# Approximate values from a learned model for possibly hypothetical materials

- Sr6Y4Al2Pt3O18 (space group Immm), (001) surface: ML-r²SCAN IP 2.83 eV
- Bi3PO3 (space group P21/m), (001) surface: ML-r²SCAN+rVV10 IP 4.33 eV
- MgTa2N4 (space group Pbcn), (100) surface: ML-r²SCAN IP 4.45 eV
- GaHoO3(20-1) slab (space group C2/c, no. 15): ML-r²SCAN (remark: 4f levels left out) IP 6.71 eV
- ZnCdP4N8(103) slab (space group Fddd, no. 70): ML-r²SCAN+rVV10 IP 5.69 eV
- Au2SiO3 (space group P212121), (011) surface: ML-r²SCAN IP 6.39 eV
- Ra2O2(O2) (space group C2/m), (11-1) surface: ML-r²SCAN IP 3.74 eV
- MgI2(010) slab (space group Ibam, no. 72): ML-r²SCAN+rVV10 IP 6.85 eV
- K2MgV2O7(001) slab (space group P-421m, no. 113): ML-r²SCAN+rVV10 IP 4.82 eV
- InAlN2 (space group Pmc21), (010) surface: ML-r²SCAN IP 5.26 eV
- YNb3Tl6Hg3Se12(110) slab (space group P-1, no. 2): ML-r²SCAN+rVV10 IP 4.88 eV
- Cs2ScCuO3Br(10-1) slab (space group P21/m, no. 11): ML-r²SCAN+rVV10 IP 3.45 eV
- Ca8ZnN6(031) slab (space group C222, no. 21): ML-r²SCAN IP 2.49 eV
- Rb2NaRuBr6(100) slab (space group C2/m, no. 12): ML-r²SCAN IP 5.25 eV
- ZnYAsSe (space group R3m), (11-20) surface: ML-r²SCAN+rVV10 IP 4.69 eV
- LuGa3C3(0001) slab (space group P63/mmc, no. 194): ML-r²SCAN IP 2.67 eV
- TlBiOS2(001) slab (space group P21/m, no. 11): ML-r²SCAN+rVV10 IP 5.51 eV
- KBiTe2(010) slab (space group C2/c, no. 15): ML-r²SCAN+rVV10 IP 4.66 eV
- PdO2(100) slab (space group Fd-3m, no. 227): ML-r²SCAN IP 6.40 eV
- Mg3TeSe2 (space group Immm), (130) surface: ML-r²SCAN+rVV10 IP 5.12 eV
- NaScZr2S6 (space group P-31m), (0001) surface: ML-r²SCAN IP 4.99 eV
- K2ZnSnSe4 (space group Pnnm), (010) surface: ML-r²SCAN+rVV10 IP 4.01 eV
- Ba3Ga3N5(0001) slab (space group R-3m, no. 166): ML-r²SCAN IP 1.97 eV
- AlAsO4 (space group R-3m), (0001) surface: ML-r²SCAN IP 8.74 eV
- BaHf2GeTe2O4(001) slab (space group I4/mmm, no. 139): ML-r²SCAN+D4 IP 4.95 eV
- CaMnO3(10-14) slab (space group R-3, no. 148): ML-r²SCAN IP 5.67 eV
- RbYSe4(001) slab (space group P4/nbm, no. 125): ML-r²SCAN IP 1.21 eV
- SrCa2As2 (space group P-3m1), (10-11) surface: ML-r²SCAN+rVV10 IP 3.52 eV
- NiRuS4(010) slab (space group P21/c, no. 14): ML-r²SCAN IP 4.83 eV
- Li2GeS3(110) slab (space group Cmc21, no. 36): ML-r²SCAN IP 6.39 eV
- Ba3In2O6(101) slab (space group I4/mmm, no. 139): ML-r²SCAN IP 4.46 eV
- Bi2CaTe4 (space group R-3m), (0001) surface: ML-r²SCAN+D4 IP 5.67 eV